# A fitted model's guesses for possibly hypothetical materials (not simulated directly)

With ML-r2SCAN with HSE06 band edges, we obtain for a V_Na center in trigonal Na2SrGeS4 (space group P3221) (growth conditions most conducive to defect formation) (remark: further charges may be stable) a defect formation energy with E_F halfway between the VBM and CBM of 0.15 eV. Calculations on a C_O center in orthorhombic Sr2GeO4 (space group Fddd) (growth conditions most conducive to defect formation) with ML-r2SCAN with HSE06 band edges (remark: further charges may be stable) yield a defect formation energy with E_F halfway between the VBM and CBM of 4.26 eV. With ML-r2SCAN+rVV10 with HSE06 band edges, we obtain for a F_Se center in trigonal SnSe2 (space group P-3m1) (growth conditions most conducive to defect formation) (remark: further charges may be stable) a defect formation energy with E_F halfway between the VBM and CBM of 0.25 eV. Calculations on a F_Te center in tetragonal GaInCu2Te4 (space group I-4) (growth conditions most conducive to defect formation) with ML-r2SCAN with HSE06 band edges (remark: further charges may be stable) yield a defect formation energy with E_F halfway between the VBM and CBM of 1.95 eV. With an ML model of the study of a defect (r2SCAN, against HSE06's band edges), we obtain for a H_i center in rhombohedral AuCa2P (space group R-3m) (remark: further charges may be stable) an E_form (mid-gap Fermi level, growth conditions favoring the defect) of 0.60 eV. With an ML model of the study of a defect (r2SCAN+rVV10, against HSE06's band edges), we obtain for an As_Te center in tetragonal Cd2TeSe (space group P-4m2) (remark: further charges may be stable) an E_form (mid-gap Fermi level, growth conditions favoring the defect) of 0.67 eV. With ML-r2SCAN with HSE06 band edges, we obtain for a Sm_Zn center in tetragonal SnZn2GeAs4 (space group I-4) (growth conditions most conducive to defect formation) (remark: further charges may be stable) a defect formation energy with E_F halfway between the VBM and CBM of 2.26 eV. Calculations on a V_In center in orthorhombic InLaSrS4 (space group Pnma) (growth conditions most conducive to defect formation) with ML-r2SCAN+rVV10 with HSE06 band edges (remark: further charges may be stable) yield a defect formation energy with E_F halfway between the VBM and CBM of 2.00 eV. With ML-r2SCAN with HSE06 band edges, we obtain for a Li_Ca center in tetragonal Ca3BN3 (space group P4/mmm) (growth conditions most conducive to defect formation) (remark: further charges may be stable) a defect formation energy with E_F halfway between the VBM and CBM of 0.66 eV. Calculations on an Ag_i center in monoclinic Co2Ag2GeO6 (space group C2/m) (growth conditions most conducive to defect formation) with ML-r2SCAN with HSE06 band edges (remark: further charges may be stable) yield a defect formation energy with E_F halfway between the VBM and CBM of 2.60 eV. With ML-r2SCAN with HSE06 band edges, we obtain for a La_Ca center in monoclinic CaTeO3 (space group P21/m) (growth conditions most conducive to defect formation) (remark: further charges may be stable) a defect formation energy with E_F halfway between the VBM and CBM of 0.08 eV. With an ML model of the study of a defect (r2SCAN, against HSE06's band edges), we obtain for interstitial H in CuHgSeBr (space group Pmma) (remark: further charges may be stable) an E_form (mid-gap Fermi level, growth conditions favoring the defect) of 1.41 eV. With ML-r2SCAN+rVV10 with HSE06 band edges, we obtain for a Ti_Cd center in tetragonal SnCd2SiAs4 (space group I-4) (growth conditions most conducive to defect formation) (remark: further charges may be stable) a defect formation energy with E_F halfway between the VBM and CBM of 1.44 eV. Calculations on Cr on In's site in Ag2In2Se3S (space group C2) (in the growth that favours it most) with ML-r2SCAN+rVV10 with HSE06 band edges (remark: further charges may be stable) yield a defect formation energy with E_F halfway between the VBM and CBM of 1.56 eV. With ML-r2SCAN with HSE06 band edges, we obtain for Ag on Mg's site in Ca2Mg2GeSi (space group P4mm) (in the growth that favours it most) (remark: further charges may be stable) a defect formation energy with E_F halfway between the VBM and CBM of 0.56 eV. Calculations on a V_Ga center in triclinic Ga2SiAs2O9 (space group P1) (growth conditions most conducive to defect formation) with ML-r2SCAN with HSE06 band edges (remark: further charges may be stable) yield a defect formation energy with E_F halfway between the VBM and CBM of 4.53 eV.